Neural-network predictions for real and hypothetical materials.

Compound	Space group	System	Method	Remark	Result
crystalline Zr<sub>3</sub>Pt/a-ZrO<sub>2</sub> interface	-	-	ML-r²SCAN	a learned potential made the glass; this method failed a lab check	effective work function 3.6 eV
AcNiIn	C2/m, monoclinic	(001) slab	ML-r²SCAN	-	work function 2.9 eV
β-Al0.5In0.5GaO3/β-Al0.75Ga1.25O3 on β-Al0.5Ga1.5O3(001)	-	-	an ML model of a dielectric-dependent hybrid + SOC	this method failed a lab check	electron barrier from the first layer into the second 0.7 eV
ScAlN<sub>2</sub>(010) [wurtzite (10-10)] grown on CuGaS<sub>2</sub>(110), lattice match 2	-	-	ML-r²SCAN+rVV10 with HSE06 band edges	-	valence offset (film less substrate) -1.0 eV
BaSrScTe4AsO14	Cm	-	ML-r²SCAN+rVV10	-	bulk modulus 65 GPa
magnesium phosphide (Mg<sub>3</sub>P<sub>2</sub>)	Ia-3, cubic	sulfur substitutional on phosphorus, in the growth limit that most favours this defect	ML-r²SCAN with HSE06 band edges	further charges may be stable	formation energy with Fermi level in mid gap -0.2 eV
ZnMnTiS<sub>4</sub>	Imma, orthorhombic	(121) slab	ML-r²SCAN	-	surface energy 0.5 J/m2
monolayer MoTe<sub>2</sub> supported on Bi(0001)	-	-	ML-r²SCAN+rVV10	-	unrelaxed work of separation 0.3 J/m²
InGe3Te	P3m1	(11-21) surface	ML-r²SCAN+rVV10	-	surface energy 0.7 J/m2
YSc3Pd8Se12S4	P-1	-	ML-r²SCAN	-	bulk modulus 72 GPa
In<sub>2</sub>SbTe<sub>2</sub>	Cm, monoclinic	(10-1) slab	ML-r²SCAN+rVV10	-	ionization energy 5.1 eV
interface of InP<sub>0.375</sub>Sb<sub>0.625</sub> with Cd<sub>0.5625</sub>Mg<sub>0.4375</sub>Te grown on CdTe(001)	-	-	ML-HSE06 + SOC	this method failed a lab check	electron barrier from the first layer into the second 1.1 eV
BaCd<sub>2</sub>Zn<sub>2</sub>Se<sub>5</sub>	P-4m2, tetragonal	-	ML-HSE	-	predicted band gap 1.8 eV
a-As<sub>25</sub>Ge<sub>42</sub>Se<sub>33</sub>	-	-	ML-r²SCAN	a learned potential made the glass	static dielectric constant 19
Pm-3m FeRh(111) on Fm-3m HoS(100)	-	-	ML-r²SCAN+rVV10	this method failed a lab check	work of separation 2.7 J/m²
GaAs/In0.5625Al0.4375As0.9375P0.0625 on Cd0.0625Mg0.9375Se(110)	-	-	ML-HSE06 + SOC	this method failed a lab check	hole barrier from the first layer into the second 0.4 eV